Surrogate-model predictions

{"compound": "cubic Xe(100)/rhombohedral B(10-11)", "method": "ML-estimated r2SCAN+rVV10", "ideal work of separation (W_sep) [J/m^2]": 0.3}
{"compound": "AgMg(110)/corundum-structured Ga2O3(11−20)", "method": "ML-estimated r2SCAN+rVV10", "remark": "this method failed a lab check: a work of adhesion's change between two substrates", "separation work [J/m^2]": 1.6}
{"compound": "hexagonal MoN(10-10)/orthorhombic PtGe2(010)", "method": "ML-estimated r2SCAN+rVV10", "ideal work of separation (W_sep) [J/m^2]": 2.6}
{"compound": "fcc Rh(111)/rock-salt KH(100)", "method": "ML-estimated r2SCAN+rVV10", "remark": "this method failed a lab check: work of separation", "ideal work of separation (W_sep) [J/m^2]": 1.3}
{"compound": "Ag(111)/Li3PO4(110)", "method": "ML-estimated r2SCAN+rVV10", "remark": "this method failed a lab check: a work of adhesion's change between two substrates", "separation work [J/m^2]": 0.5}
{"compound": "anti-ThCr2Si2-type Gd2BiO2(103)/orthorhombic PtO2(110)", "method": "ML-estimated r2SCAN+rVV10", "remark": "this method failed a lab check: work of separation", "ideal work of separation (W_sep) [J/m^2]": 3}
{"compound": "Cmcm TaB(010) on Pnma LaLuO3(100)", "method": "ML-estimated r2SCAN+rVV10", "remark": "this method failed a lab check: work of separation", "ideal work of separation (W_sep) [J/m^2]": 2.8}
{"compound": "tetragonal HfSiS(001)/orthorhombic GeAsSe(001)", "method": "ML-estimated r2SCAN+rVV10", "remark": "this method failed a lab check: work of separation", "ideal work of separation (W_sep) [J/m^2]": 0.4}
{"compound": "orthorhombic Ti6Ge5(110)/orthorhombic TiGe2(111)", "method": "ML-estimated r2SCAN+rVV10", "ideal work of separation (W_sep) [J/m^2]": 3.2}
{"compound": "orthorhombic V2MoO8(010)/orthorhombic Ag2BaSnSe4(010)", "method": "ML-estimated r2SCAN+rVV10", "ideal work of separation (W_sep) [J/m^2]": 0.5}
{"compound": "hexagonal Ta5N6(0001)/hexagonal Ru(10-11)", "method": "ML-estimated r2SCAN+rVV10", "ideal work of separation (W_sep) [J/m^2]": 3.3}
{"compound": "orthorhombic Cu3Sn(100)/orthorhombic Co2Si(001)", "method": "ML-estimated r2SCAN+rVV10", "ideal work of separation (W_sep) [J/m^2]": 3}